Sr7Ir(BO3)6 (R-3) by ML-r2SCAN -> predicted band gap volume deformation potential 0.26 eV
CdIrTaO6 (P42nm) by ML-r2SCAN -> predicted band gap volume deformation potential 0.59 eV
SrB9C (R-3m) by ML-r2SCAN -> predicted band gap volume deformation potential 0.97 eV
Ca4Fe8Si3GeO24 (Aea2) by ML-r2SCAN -> predicted band gap volume deformation potential 0.93 eV